monoclinic Ba₁₂Ti₆ZnInCu₃ [Cm]
functional: ML-r²SCAN
colour CIELAB (L*): 76.6

tetragonal Y₂SnSe [P4/mmm]
functional: ML-r2SCAN+rVV10
colour CIELAB (L*): 68.2

tetragonal Ca₂Ir₄Ga₃Si [P-4m2]
functional: ML-r²SCAN
colour CIELAB (L*): 80.6

tetragonal K₂Tl₂Ni₁₈Ge₃Pt₅ [I-4m2]
functional: ML-r²SCAN
colour CIELAB (L*): 81.3

orthorhombic In₄Zn₃Sn [Pmm2]
functional: ML-r²SCAN
colour CIELAB (L*): 94.2

tetragonal Y₂RhTa₂ [P4/mbm]
functional: ML-r²SCAN
colour CIELAB (L*): 78.6

trigonal Fe₁₀NiIr₂ [P3m1]
functional: ML-r²SCAN
colour CIELAB (L*): 80.1

orthorhombic LaRu₂B₆ [Immm]
functional: ML-r²SCAN
colour CIELAB (L*): 76.0

Y3ScAl2N4 [P312]
functional: ML-r²SCAN
colour CIELAB (L*): 65.7

VNi2Bi [P4/nmm]
functional: ML-r2SCAN+rVV10
colour CIELAB (L*): 80.5

pyrochlore Tl₂Ir₂O₇
functional: ML-r²SCAN
colour CIELAB (L*): 49.7

tetragonal Pd₄BaCu₃ [P4/mmm]
functional: ML-r²SCAN
colour CIELAB (L*): 77.4

tetragonal Ti₂MoGe₂ [P4/mbm]
functional: ML-r²SCAN
colour CIELAB (L*): 75.9

tetragonal YRu₂Ge₂ [I4/mmm]
functional: ML-r²SCAN
colour CIELAB (L*): 73.2

tetragonal La₂Ga₅Al₃ [P-4m2]
functional: ML-r²SCAN
colour CIELAB (L*): 83.1

monoclinic ScRh₃Al [C2/m]
functional: ML-r²SCAN
colour CIELAB (L*): 79.8

cubic GaBe₂ [Fd-3m]
functional: ML-r²SCAN
colour CIELAB (L*): 89.1

tetragonal La₂Y₄Ag₃P₉ [I4/mmm]
functional: ML-r²SCAN
colour CIELAB (L*): 69.6

monoclinic Cu₂Zn₇Pt₂ [C2/m]
functional: ML-r²SCAN
colour CIELAB (L*): 84.0

rhombohedral Bi₂NF [R3m]
functional: ML-r²SCAN
colour CIELAB (L*): 64.5

orthorhombic Mo₃Rh₄In [Pmma]
functional: ML-r²SCAN
colour CIELAB (L*): 83.8

hexagonal Sr₄Ca₃LaCu₄Ag₁₂ [P6/mmm]
functional: ML-r²SCAN
colour CIELAB (L*): 84.3

rhombohedral AgPd₂Sb₃Se₈ [R3m]
functional: ML-r²SCAN
colour CIELAB (L*): 73.0

hexagonal Li₃ScMn₁₂In₅Rh₃ [P-62m]
functional: ML-r²SCAN
colour CIELAB (L*): 76.1

Sc2Ni3P4 [P-4m2]
functional: ML-r²SCAN
colour CIELAB (L*): 75.1

monoclinic Ag₂Ge₂Al [C2/c]
functional: ML-r²SCAN
colour CIELAB (L*): 82.3

orthorhombic SrRu₂B₆ [Immm]
functional: ML-r²SCAN
colour CIELAB (L*): 75.9

rhombohedral P₁₂GaAl₆ [R-3]
functional: ML-r²SCAN
colour CIELAB (L*): 65.2

cubic TiZnRu₂ [Fm-3m]
functional: ML-r²SCAN
colour CIELAB (L*): 74.5

ZrTiCIn [P63mc]
functional: ML-r²SCAN
colour CIELAB (L*): 75.7

monoclinic CaCrB₄ [C2/c]
functional: ML-r²SCAN
colour CIELAB (L*): 72.8

Zr5Co4 [I4/m]
functional: ML-r²SCAN
colour CIELAB (L*): 80.0